{"formula": "ZnS0.25Se0.4375Te0.3125/InAsP (P content 31.25%) heterojunction grown on GaAs(001)", "xc": "ML-HSE06 + spin-orbit coupling", "predicted band gap of the second layer [eV]": 0.67}
{"formula": "InAlAs (In content 43.75%)/CdSTe (Te content 6.25%) heterojunction grown on GaAs(001)", "xc": "ML-HSE06 + spin-orbit coupling", "predicted band gap of the second layer [eV]": 1.71}
{"formula": "In0.5625Ga0.4375As/Al0.625Ga0.375As0.5Sb0.5 on InP(001)", "xc": "ML-HSE06 + spin-orbit coupling", "predicted band gap of the second layer [eV]": 1.54}
{"formula": "GaAsP (P content 31.25%)/In0.5Al0.125Ga0.375As0.5P0.5 heterojunction grown on Ge(110)", "xc": "ML-HSE06 + spin-orbit coupling", "predicted band gap of the second layer [eV]": 1.49}